According to ML-r2SCAN, the (10-11) face of Zr3Pt3Si2B [P-62m] has a work function Φ of 3.8 eV.
According to ML-r²SCAN+rVV10, Tb5SiTe5 [C2/m] (remark: 4f levels left out) has a predicted VBM–CBM gap of 0.0 eV.
According to ML-r2SCAN, Lu2Mg2P3H3O11 [P-1] has a predicted VBM–CBM gap of 6.0 eV.
At the ML-r²SCAN+rVV10 level, C14H12RuO8S [P2/c] shows a m_h* of 13 m₀.
According to ML-r2SCAN, Y8NbP3S4 [C2/m] has a formation energy of -1.9 eV atom⁻¹.
At the ML-r2SCAN level, Al3NiBPtAu5 [Cmmm] shows a formation energy of -0.3 eV atom⁻¹.
At the ML-r²SCAN+rVV10 level, amorphous As15Te25Se60 (at.%) (remark: a learned potential made the glass) shows a Young's modulus of 15 GPa.
At the ML-r2SCAN level, the (0001) surface of MnFe3C [R3] shows a work function Φ of 4.7 eV.